Machine-learning estimates, not calculations

crystal & method & remark & result \\
\hline
hexagonal zirconium(0001) on tetragonal CuAu(110) & ML-estimated r²SCAN+rVV10 & - & work per unit area to separate the interface into two free surfaces 3.8 J m-2 \\
cubic holmium nitride (100) on hexagonal CaIn$_{2}$P$_{2}$(0001) & ML-estimated r²SCAN+rVV10 & - & work per unit area to separate the interface into two free surfaces 1.2 J m-2 \\
film of cobalt(0001) on rock salt-structured hafnium carbide (001) & ML-estimated r²SCAN+rVV10 & this method has passed no lab check, and failed one on pairs that react & reversible work per unit area to separate the interface into two free surfaces 3.1 J m-2 \\
I41md NbP(101) on Ibam Ti6Ge5(011) & ML-estimated r²SCAN+rVV10 & - & work per unit area to separate the interface into two free surfaces 3.5 J m-2 \\
film of aluminum(111) on K-terminated cubic perovskite-structured potassium magnesium fluoride (001) & ML-estimated r²SCAN+rVV10 & this method failed a lab check: a work of adhesion's change between two substrates & reversible work per unit area to separate the interface into two free surfaces 0.3 J m-2 \\
tetragonal Sr$_{3}$Ti$_{2}$O$_{7}$(001) on cubic potassium chloride (100) & ML-estimated r²SCAN+rVV10 & - & work per unit area to separate the interface into two free surfaces 0.3 J m-2 \\
hexagonal chromium aluminum carbide (10$\bar{1}$0) on hexagonal indium nitride (11$\bar{2}$0) & ML-estimated r²SCAN+rVV10 & this method failed a lab check: work of separation & work per unit area to separate the interface into two free surfaces 1.8 J m-2 \\
P-62m Pd2Si(0001) on P63/mmc Tm(0001) & ML-estimated r²SCAN+rVV10 & - & work per unit area to separate the interface into two free surfaces 4 J m-2 \\
Cmc21 MoP2(010) on P63mc GaN(10-10) & ML-estimated r²SCAN+rVV10 & this method failed a lab check: work of separation & work per unit area to separate the interface into two free surfaces 2.2 J m-2 \\
cubic lithium fluoride (100) on cubic NbRuSb(100) & ML-estimated r²SCAN+rVV10 & - & work per unit area to separate the interface into two free surfaces 0.5 J m-2 \\
F-43m SiC(100) on Pm-3m Sr3BiN(110) & ML-estimated r²SCAN+rVV10 & - & work per unit area to separate the interface into two free surfaces 1.9 J m-2 \\
hexagonal magnesium diboride (10$\bar{1}$0) on orthorhombic Nb$_{3}$B$_{4}$(001) & ML-estimated r²SCAN+rVV10 & - & work per unit area to separate the interface into two free surfaces 5.1 J m-2 \\
cubic neodymium monosulfide (100) on indium monoselenide (0001) [P$\bar{6}$m2] & ML-estimated r²SCAN+rVV10 & this method failed a lab check: work of separation & work per unit area to separate the interface into two free surfaces 0.6 J m-2 \\
hexagonal thulium(10$\bar{1}$1) on cubic LaZn(110) & ML-estimated r²SCAN+rVV10 & - & work per unit area to separate the interface into two free surfaces 2 J m-2 \\
trigonal samarium oxysulfide (0001) on tetragonal copper(I) sulfide (102) & ML-estimated r²SCAN+rVV10 & - & work per unit area to separate the interface into two free surfaces 0.8 J m-2 \\
cubic molybdenum(100) on cubic VIr$_{3}$(111) & ML-estimated r²SCAN+rVV10 & - & work per unit area to separate the interface into two free surfaces 5.2 J m-2 \\